These calculated values have been blurred a little, so none is exact

compound & symmetry & case & method & remark & result \\
\hline
4H-SiC & - & complex of an O atom occupying a C site and a H atom at an interstitial site & approximate HSE06 & - & binding energy (positive if they attract) (Fermi level at the conduction band's bottom) 0.17 eV \\
monoclinic HfO2 & - & Ta at a site normally held by Hf with one Sc atom in place of a host Hf atom as its nearest neighbour & approximate HSE06 & - & fixed-charge binding energy (q = -1) 0.37 eV \\
diamond cubic Si & Fd-3m & extra Cl atom between lattice sites next to C on the Si sublattice & approximate HSE06 & the host may rearrange around C_Si–Cl_i(0) & binding energy of the neutral pair 0.96 eV \\
monoclinic Ga2O3 & - & Fe_Ga-N_O pair & approximate HSE06 & - & energy released by the reaction Fe_Ga(0) + N_O(+1) → Fe_Ga–N_O(+1) -0.17 eV \\
wurtzite GaN & - & single N interstitial next to In on the Ga sublattice & approximate HSE06 & - & binding energy of the +2 complex -0.04 eV \\
α-Al2O3 & R-3c & nearest-neighbor pair of an oxygen interstitial and a H_i interstitial & approximate HSE06 & - & association energy for H_i(+1) + O_i(+1) → H_i–O_i(+2) -0.33 eV \\
2H-MoS2 & - & complex of a single Ta atom replacing Mo and F substituting for S at nearest-neighbour separation & approximate HSE06 & - & binding energy (attraction positive) for F_S(+1) + Ta_Mo(-1) → F_S–Ta_Mo(0) 0.55 eV \\
monoclinic ZrO2 & - & Nb atom occupying a Zr site beside a Hf atom occupying a Zr site & approximate HSE06 & - & binding energy of the pair in charge state 0 -0.15 eV \\
C & Fd-3m & B on C's site next to Mg on C's site & approximate HSE06 & - & charge-neutral pair binding energy 3.42 eV \\
hexagonal BN & - & vacancy of B next to a vacancy of N & approximate HSE06 & the host may rearrange around v_B–v_N(+1); v_B can rearrange into a lower defect & binding energy (positive if they attract) (v_B(0) + v_N(+1) → v_B–v_N(+1)) 3.82 eV \\